# Predictions of a model fitted to DFT for known or invented materials (not first-principles results)

ML-r2SCAN+rVV10 run on glassy WO3–Al2O3 (88.3 mol% WO3, 11.7 mol% Al2O3) (remark: a learned potential made the glass) finished: gravimetric density = 5.04 g/cc
ML-r2SCAN+rVV10 run on glassy Si0.46Al0.44B0.1O0.92N0.54 (remark: a learned potential made the glass) finished: gravimetric density = 2.82 g/cc
ML-r2SCAN run on glassy La83N17 (at.%) (remark: a learned potential made the glass) finished: gravimetric density = 6.13 g/cc
ML-r2SCAN+rVV10 run on non-crystalline silicon barium bismuth oxide (Si0.63Ba0.25Bi0.12O1.69) (remark: a learned potential made the glass) finished: gravimetric density = 4.05 g/cc